Rough figures, taken from calculations and perturbed at random.

If approximate r2SCAN is used for diffusion of the N_Ge-V_Ge complex in diamond-cubic Ge (#227, doubly negative, unpaired electrons: 1) (remark: The search reached its limit of time before it had tried every likely hop, so a lower path is likelier than usual; r2SCAN's barrier changed by +0.30 eV from the smaller supercell to the larger, so it may not be converged in the cell's size; At the lowest form or the saddle a carrier is only weakly bound, and spreads over much of the supercell), the resulting highest solute-jump saddle-point energy E_sp is about 2.61 eV.
In this work, the highest solute-jump saddle-point energy E_sp for diffusion of the Ti_Zr-V_Zr complex in rock-salt NZr (#225) (remark: The lowest form has the vacancy as far from the guest as the definition allows, so they may repel, and be kept together only by the definition) at the approximate r2SCAN level is 3.62 eV.
The approximate HSE06 result for the highest solute-jump saddle-point energy E_sp of diffusion of the Hf_La-V_La complex in hexagonal La2O3 (#164, doubly negative) is 1.88 eV.
The approximate r2SCAN functional places the highest solute-jump saddle-point energy E_sp for diffusion of the Ga_Ta-V_Ta complex in WC-type NTa (#187) at 0.87 eV.
For the highest solute-jump saddle-point energy E_sp of diffusion of the In_Zn-V_Zn complex in zinc-blende SZn (#216, singly negative), approximate r2SCAN yields 0.84 eV.
Q: What is the approximate r2SCAN highest solute-jump saddle-point energy E_sp for diffusion of the F_O-V_O complex in monoclinic O2Zr (#14, singly positive)? A: about 2.4 eV.
Note that the approximate HSE06 highest solute-jump saddle-point energy E_sp for Zr migration by the vacancy mechanism in Ga2O3 (C2/m, β-phase, on Ga's site, paired with a vacancy of Ga, charge -2) (remark: r2SCAN's barrier changed by -0.36 eV from the smaller supercell to the larger, so it may not be converged in the cell's size) is about 1.74 eV.
What does approximate HSE06 give for the highest solute-jump saddle-point energy E_sp of diffusion of the N_O-V_O complex in rhombohedral LiO3Ta (#161, singly positive)? about 1.65 eV.
